Rough figures, taken from calculations and perturbed at random.

Question: For MgS0.5Se0.5/Zn0.9375Cd0.0625S0.125Se0.875 on ZnSe(001), what is the CBO (Zn$_{0.9375}$Cd$_{0.0625}$S$_{0.125}$Se$_{0.875}$ − MgS$_{0.5}$Se$_{0.5}$) in approximate HSE06 + SOC? Answer: -0.47 eV.
The CBO (In$_{0.6875}$Al$_{0.25}$Ga$_{0.0625}$As − In$_{0.875}$Al$_{0.125}$P) that approximate HSE06 + SOC assigns to In0.875Al0.125P/In0.6875Al0.25Ga0.0625As on InP(001) is about -0.29 eV.
The approximate HSE06 + SOC number for the CBO (Si$_{0.8125}$Ge$_{0.1875}$ − Si$_{0.46875}$Ge$_{0.53125}$) of the Si$_{0.46875}$Ge$_{0.53125}$/Si$_{0.8125}$Ge$_{0.1875}$ heterojunction grown on Si$_{0.75}$Ge$_{0.25}$(001) is about -0.2 eV.
When GaAs/In0.5625Al0.4375P on GaAs(001) is treated with approximate HSE06 + SOC, the CBO (In$_{0.5625}$Al$_{0.4375}$P − GaAs) is -0.08 eV.
Within approximate HSE06 + SOC, the CBO (In$_{0.75}$Ga$_{0.25}$P$_{0.375}$Sb$_{0.625}$ − CdSe) for the cadmium selenide/In$_{0.75}$Ga$_{0.25}$P$_{0.375}$Sb$_{0.625}$ heterojunction grown on GaSb(110) (remark: this method failed a lab check: barrier for electrons) comes to 0.30 eV.
Question: For Zn0.6875Cd0.3125S0.625Te0.375/Hg0.125Zn0.8125Cd0.0625S0.9375Te0.0625 on ZnSe(001), what is the CBO (Hg$_{0.125}$Zn$_{0.8125}$Cd$_{0.0625}$S$_{0.9375}$Te$_{0.0625}$ − Zn$_{0.6875}$Cd$_{0.3125}$S$_{0.625}$Te$_{0.375}$) in approximate HSE06 + SOC? Answer: about 0.19 eV.
For a system consisting of the Sr$_{0.5}$Pb$_{0.5}$TiO$_{3}$/PbHf$_{0.25}$Ti$_{0.75}$O$_{3}$ heterojunction grown on SrTiO$_{3}$(001) (remark: this method failed a lab check: barrier for electrons), the approximate dielectric-dependent hybrid + SOC CBO (PbHf$_{0.25}$Ti$_{0.75}$O$_{3}$ − Sr$_{0.5}$Pb$_{0.5}$TiO$_{3}$) is about 0.0 eV.
Approximate HSE06 + SOC CBO (Al$_{0.3125}$Ga$_{0.6875}$N − GaN) for the gallium nitride/Al$_{0.3125}$Ga$_{0.6875}$N heterojunction grown on GaN(10−10): 0.27 eV.
The approximate HSE06 + SOC data give the CBO (MgS − ZnSe) for ZnSe/MgS on GaAs(110) as about 0.70 eV.
In this work, the CBO (InAs − AlAs$_{0.0625}$Sb$_{0.9375}$) for the AlAs$_{0.0625}$Sb$_{0.9375}$/indium arsenide heterojunction grown on InAs(001) at the approximate HSE06 + SOC level is about -1.15 eV.
Note that the approximate HSE06 + SOC CBO (InAs − In$_{0.5}$Ga$_{0.5}$As) for the In$_{0.5}$Ga$_{0.5}$As/indium arsenide heterojunction grown on In$_{0.5}$Ga$_{0.5}$As(001) is -0.14 eV.
For the In$_{0.0625}$Al$_{0.5625}$Ga$_{0.375}$N/Al$_{0.875}$Ga$_{0.125}$N heterojunction grown on GaN(0001), we find the approximate HSE06 + SOC CBO (Al$_{0.875}$Ga$_{0.125}$N − In$_{0.0625}$Al$_{0.5625}$Ga$_{0.375}$N) to be about 0.78 eV.
